# Values estimated by a neural network for known or invented materials

formula; space group; case; method; remark; result
Cu3Zr on amorphous SiO2; -; -; ML-r2SCAN; "a learned potential made the glass; this method failed a lab check"; eWF 4.0 eV
Ca₃Cr₁₂KNa₂S₂₄; P-42m; neutral Cr vacancy, chromium chemical potential at its upper limit; ML-r²SCAN+rVV10; -; ΔE_f 3.4 eV
BrCl₃Mg₂; R-3m; O incorporated on the Cl sublattice; ML-HSE06; further charges may be stable; trap level E_t − E_v (0/1-) 2.0 eV
B₈Na₄Pd₁₅RhSn; I4/mmm; -; ML-r2SCAN; -; unscreened plasma frequency 3.1 eV
InCrSbO6; P42nm; (110) surface, from the bulk band edges; ML-r²SCAN+U; -; IP 6.8 eV
amorphous Co₄₇Fe₃₂Si₂₁ alloy; -; -; ML-r2SCAN; a learned potential made the glass; mass density 7.6 g/cc
NbOF₃ (2L); -; -; ML-r²SCAN+rVV10; this method failed a lab check; ideal work of separation 0.34 J/m^2
Ba₂GaNPb; P2₁/m; neutral N vacancy, nitrogen chemical potential at its upper limit; ML-r²SCAN+rVV10; -; ΔE_f 1.5 eV
Sr₃Zn(110) surface; C2/c; -; ML-r2SCAN; -; WF 2.5 eV
Nb₃V gate electrode on a-Al₂O₃, with 4.5 O/nm² at the interface; -; -; ML-r2SCAN; "a learned potential made the glass; this method failed a lab check"; eWF 4.1 eV
Na3SnF7; Imma; -; ML-r²SCAN+rVV10; -; electron band mass 0.7 mₑ
β-Lu₁.₂₅In₀.₂₅Ga₀.₅O₃–β-Ga₁.₂₅Al₀.₇₅O₃ heterointerface, strained to β-Ga₂O₃ (001); -; -; an ML model of a dielectric-dependent hybrid with spin–orbit coupling; this method failed a lab check; valence band discontinuity ΔE_v (positive if higher in the first layer) 0.5 eV
FeNbO2F4; P21; -; ML-r²SCAN+U; -; predicted electronic band gap 3.1 eV
TiNBr; R-3m; at 300 K; ML-r²SCAN+rVV10; -; lattice thermal conductivity κ_pure of isotopically pure material 13 W/(m·K)
As₄CaPd₆(10-13) surface; P-6m2; -; ML-r2SCAN; -; WF 4.3 eV
Cs3CeY3Se8; R-3m; (0001) surface; ML-r2SCAN; -; surface energy γ 0.3 J/m^2